Learned estimates of DFT results for real and hypothetical materials (not first-principles results):

crystal & functional & remark & n-type barrier height [eV] \\
\hline
β-Ga$_{2}$O$_{3}$($\bar{2}$01) with a ZrZn overlayer & ML-r²SCAN with HSE06 band edges & this method failed a lab check & -0.24 \\
CdSe(000$\bar{1}$) with a Sc$_{5}$Si$_{3}$ overlayer & ML-r²SCAN with HSE06 band edges & this method failed a lab check & -0.11 \\
ZrCu5 on O-terminated diamond(001) & ML-r²SCAN with HSE06 band edges & this method failed a lab check & 3.58 \\
AlGaN$_{2}$(000$\bar{1}$) with a HfN overlayer & ML-r²SCAN with HSE06 band edges & this method failed a lab check & 1.91 \\
c-BN(001) with a ScB$_{12}$ overlayer & ML-r²SCAN with HSE06 band edges & this method failed a lab check & 3.05 \\
In$_{2}$AsP(001) with a MgEr overlayer & ML-r²SCAN with HSE06 band edges & this method failed a lab check; 4f levels left out & -0.31 \\
InAlP$_{2}$(001) with a HfMo$_{2}$ overlayer & ML-r²SCAN with HSE06 band edges & this method failed a lab check & 0.95 \\
F-terminated diamond(001) with an YPd$_{3}$ overlayer & ML-r²SCAN with HSE06 band edges & this method failed a lab check & 0.65 \\
CdS(000$\bar{1}$) with a Mg$_{2}$Y overlayer & ML-r²SCAN with HSE06 band edges & this method failed a lab check & -0.03 \\
AlGaN$_{2}$(000$\bar{1}$) with a Sc$_{2}$Pt overlayer & ML-r²SCAN with HSE06 band edges & this method failed a lab check & 1.59 \\
InGaAs$_{2}$(110) with a TiPdGe overlayer & ML-r²SCAN with HSE06 band edges & this method failed a lab check & -0.16 \\
6H-SiC(0001) with a Zr$_{2}$Pd overlayer & ML-r²SCAN with HSE06 band edges & this method failed a lab check & 0.87 \\
ScPd on SiGe(001) & ML-r²SCAN with HSE06 band edges & this method failed a lab check & 0.36 \\
GaAs(001) with a TaTe$_{2}$ overlayer & ML-r²SCAN with HSE06 band edges & this method failed a lab check & 0.84 \\
ScSe on GaN(000-1) & ML-r²SCAN with HSE06 band edges & this method failed a lab check & 0.22 \\
diamond(111) with a CuSe$_{2}$ overlayer & ML-r²SCAN with HSE06 band edges & this method failed a lab check & 3.82 \\